A fitted model's guesses for known or invented materials.

Q: What does ML-r2SCAN meta-GGA give for a (111)-oriented surface of Ho9ScTa3Tl15W4 (Cmcm)?
A: The work function is 3.7 eV.

Q: What does ML-r2SCAN+rVV10 give for the interface between Au(111) and MnP-type PtSi(111) (remark: this method failed a lab check)?
A: The work of separation is 2.3 J/m².

Task: estimate the ML-r2SCAN+rVV10 result for In3SbO6 (P-1).
Answer: mean lattice thermal conductivity with one isotope of each element at 300 K by the Boltzmann equation in r2SCAN 4 W/(m K)

Q: What does ML-r2SCAN meta-GGA give for iridium containing dissolved calcium at 700 kelvin?
A: The free energy of segregation to grain boundaries is -1.5 eV.

Q: What does ML-r2SCAN+rVV10 with HSE06 band edges give for the interface between Fe(110) and Ga2O3(100) (β-gallia type)?
A: The electron barrier is 0.3 eV.

Task: estimate the ML-r2SCAN meta-GGA result for the Mg/GaP(110) interface.
Answer: interface energy -0.1 J/m²

Task: estimate the ML-HSE06 hybrid DFT result for Si2TeN2 (Cmc21).
Answer: static dielectric constant 9

Task: estimate the ML-HSE06 hybrid DFT result for LaTaNb2O6 (lanthanum tantalum niobium oxide) (Pc).
Answer: static dielectric constant 19

Q: What does ML-r2SCAN+rVV10 with HSE06 band edges give for Sb2TeSe2(0001) covered by cubic TaN(100) (remark: this method failed a lab check)?
A: The electron barrier is -0.4 eV.

Q: What does ML-r2SCAN+rVV10 with HSE06 band edges give for Ba2SnO4(001) covered by hexagonal C(0001) (remark: this method failed a lab check)?
A: The electron barrier is 3.5 eV.

Q: What does ML-r2SCAN with HSE06 band edges give for a nitrogen substitutional on silicon in wurtzite-stannite Cu2MgSiS4 (in the growth limit that most favours this defect) (remark: further charges may be stable)?
A: The formation energy with Fermi level in mid gap is 4.1 eV.

Q: What does ML-r2SCAN meta-GGA give for a-W33Co33B34 (remark: a learned potential made the glass; the modulus is about 15% above a fully relaxed glass's)?
A: The Young's modulus is 273 GPa.